Neural-network predictions.

We ran ML-DFT-r2SCAN on Pt₃PdMg₂ in R3̄m and found that its intraband plasma frequency is 4.6 eV.

We ran ML-DFT-r2SCAN on ordered Sc₃AsTe₁.₅Se₀.₅ in C2/m and found that its intraband plasma frequency is 2.9 eV.